These calculated values have been blurred a little, so none is exact.

The table lists the approximate r2SCAN energy to transfer the dopant from the Si0.25Ge0.75 interior to the interface for the Ge/Si0.25Ge0.75(001) heterojunction with an interfacial Ge or Si atom replaced by Al (1.59 × 10¹⁴ atoms per square centimeter) (remark: the alloy is an ordered stand-in) as about -0.09 eV.
Note on the hydrogen interstitial at the interface between Al0.25Ga0.75N and the GaN(0001) substrate (2.85 × 10¹⁴ atoms per square centimeter): energy to transfer the dopant from the GaN interior to the interface with approximate HSE06 is about 0.00 eV.
Turning to the copper interstitial at the interface between In0.5Al0.5As and the InP(001) substrate (1.43 × 10¹⁴ atoms per square centimeter), the approximate HSE06 energy to transfer the dopant from the In0.5Al0.5As interior to the interface amounts to about 0.00 eV.
[approximate r2SCAN] The energy to transfer the dopant from the In0.5Ga0.5As interior to the interface for Sn in place of Ga or In at the interface of In0.5Ga0.5As on InP(001) (0.72×10¹⁴ per cm²) is 0.04 eV.
Entry for the Ge/Si(110) heterostructure with an interfacial Ge or Si atom replaced by N (1.59 × 10¹⁴ atoms per square centimeter) (remark: another sort of site lies lower): approximate r2SCAN ΔE_seg (bulk Si → interface) = -0.14 eV.
For the energy to transfer the dopant from the GaN interior to the interface for F as an interstitial at the interface of Al0.25Ga0.75N on GaN(0001) (2.85×10¹⁴ per cm²), the approximate r2SCAN value is -0.12 eV.
The energy to transfer the dopant from the Si0.5Ge0.5 interior to the interface that approximate HSE06 assigns to substitutional In on Ge or Si sites at the Si0.5Ge0.5/Si(110) interface (1.19 × 10¹⁴ atoms per square centimeter) (remark: the alloy is an ordered stand-in) is about 0.0 eV.
Estimated ΔE_seg (bulk Si → interface) for Al substituting for Ge or Si at the Si/Si0.75Ge0.25(001) interface (1.66 × 10¹⁴ atoms per square centimeter) (remark: the alloy is an ordered stand-in) (approximate HSE06): about -0.20 eV.
We report the approximate r2SCAN ΔE_seg (bulk Ge → interface) for H_i at the Ge/Si(110) heterointerface (1.59 × 10¹⁴ atoms per square centimeter) as about -0.05 eV.
